Machine-learning estimates (not simulated directly):

When Ca<sub>2</sub>Pd<sub>3</sub>Au<sub>4</sub> (No. 69) is calculated with ML-r²SCAN, the maximum ρλ over the transport axes is 22.2 ×10⁻¹⁶ Ω m².
We ran ML-r²SCAN on Ba<sub>4</sub>NiIn (No. 15) and found that its maximum ρλ over the transport axes is 82 ×10⁻¹⁶ Ω m².
When YNiRhSi<sub>2</sub> (No. 119) is calculated with ML-r²SCAN, the maximum ρλ over the transport axes is 17.4 ×10⁻¹⁶ Ω m².
When La<sub>2</sub>Pt<sub>3</sub>MnAs<sub>4</sub> (No. 129) is calculated with ML-r²SCAN, the maximum ρλ over the transport axes is 66 ×10⁻¹⁶ Ω m².